Values estimated by a neural network for real and hypothetical materials

We ran ML-DD-RSH-CAM on a native Al interstitial in aluminium monosulfide (AlS) in C2/m (remark: further charges may be stable) and found that its (+/0) donor level above the valence band is 2.59 eV.
When a Sn-for-In substitution in double perovskite Sr2InNbO6 in P21/c is calculated with ML-DD-RSH-CAM (remark: further charges may be stable), the (+/0) donor level above the valence band is 5.37 eV.
We ran ML-HSE06 on a B-for-O substitution in N-phase sodium metaniobate (remark: further charges may be stable) and found that its (+/0) donor level above the valence band is 3.82 eV.
When a vanadium-for-Y substitution in Ca2YSbO6 in Pc is calculated with ML-r²SCAN with HSE06 band edges (remark: further charges may be stable), the (+/0) donor level above the valence band is 2.71 eV.
When an As-for-Al substitution in Nb2Al3InO11 in R-3 is calculated with ML-DD-RSH-CAM (remark: further charges may be stable), the (+/0) donor level above the valence band is 4.46 eV.
When a Cl-for-O substitution in CaFe2O4-type strontium indium oxide is calculated with ML-HSE06 (remark: further charges may be stable), the (+/0) donor level above the valence band is 3.49 eV.
When a native O interstitial in BiLu2O4F in P32 is calculated with ML-HSE06 (remark: further charges may be stable), the (+/0) donor level above the valence band is 0.62 eV.
We ran ML-HSE06 on Er on Sr's site in SrCuScSe2S in Cmcm (remark: further charges may be stable; 4f levels left out) and found that its (+/0) donor level above the valence band is 1.61 eV.
We ran ML-HSE06 on a Gd-for-Mg substitution in magnesium dititanate (MgTi2O5) in Cmcm (remark: further charges may be stable; 4f levels left out) and found that its (+/0) donor level above the valence band is 4.23 eV.
We ran ML-DD-RSH-CAM on a Se vacancy defect in MgGeSe3 in R-3 (remark: further charges may be stable) and found that its (+/0) donor level above the valence band is 1.02 eV.
We ran ML-r²SCAN with HSE06 band edges on a N-for-Se substitution in CuInZrSe3 in Cmcm (remark: further charges may be stable) and found that its (+/0) donor level above the valence band is 0.01 eV.
We ran ML-HSE06 on Y on Ba's site in BaF2 in P42/mnm (remark: further charges may be stable) and found that its (+/0) donor level above the valence band is 7.86 eV.
We ran ML-DD-RSH-CAM on a Cl-for-O substitution in barium metaniobate (BaNb2O6) in Pbam (remark: further charges may be stable) and found that its (+/0) donor level above the valence band is 4.28 eV.
We ran ML-r²SCAN with HSE06 band edges on a Co-for-Al substitution in InAlN2 in Pna21 (remark: further charges may be stable) and found that its (+/0) donor level above the valence band is 1.03 eV.
We ran ML-DD-RSH-CAM on a Te-on-N antisite defect in Li8N2Te in I41md (remark: further charges may be stable) and found that its (+/0) donor level above the valence band is 3.92 eV.
When Al on Mg's site in Mg2Si in Fm-3m is calculated with ML-r²SCAN with HSE06 band edges (remark: further charges may be stable), the (+/0) donor level above the valence band is 0.55 eV.